Output of a DFT surrogate for materials that may not exist (not simulated directly).

ML-r²SCAN+rVV10 with HSE06 band edges predicts that Co(0001) on Sr2TiO4(001) (K2NiF4 structure) has an electron barrier of 0.50 eV.

ML-r²SCAN+rVV10 with HSE06 band edges predicts that TiN(001) on SnO2(100) (rutile structure) has an electron barrier of -0.66 eV.

ML-r²SCAN+rVV10 with HSE06 band edges predicts that the AlF$_3$(01−12)/In(101) interface has an electron barrier of 1.40 eV.

ML-r²SCAN+rVV10 with HSE06 band edges predicts that the AlN(11−20)/Bi(0001) interface has an electron barrier of 3.25 eV.

ML-r²SCAN+rVV10 with HSE06 band edges predicts that the CaSnO$_3$(001)/Ce(001) interface has an electron barrier of 0.02 eV.

ML-r²SCAN+rVV10 with HSE06 band edges gives the corundum-structured Al$_2$O$_3$(11−20)/Rh(111) interface an electron barrier of 3.72 eV.

ML-r²SCAN+rVV10 with HSE06 band edges predicts that the α-cristobalite-structured SiO$_2$(101)/V(110) interface has an electron barrier of 3.17 eV.

ML-r²SCAN+rVV10 with HSE06 band edges gives the CaWO$_4$(001)/Ta(110) interface an electron barrier of 1.18 eV.

ML-r²SCAN+rVV10 with HSE06 band edges gives the rutile-structured GeO$_2$(110)/Cd(0001) interface an electron barrier of 0.22 eV.

ML-r²SCAN+rVV10 with HSE06 band edges predicts that Cu(111) on YOF(0001) (rhombohedral oxyfluoride structure) has an electron barrier of 3.34 eV.

ML-r²SCAN+rVV10 with HSE06 band edges gives the BaO(110)/V(110) interface an electron barrier of -0.21 eV.

ML-r²SCAN+rVV10 with HSE06 band edges predicts that Ru(0001) on KBr(001) (rock salt structure) has an electron barrier of 2.16 eV.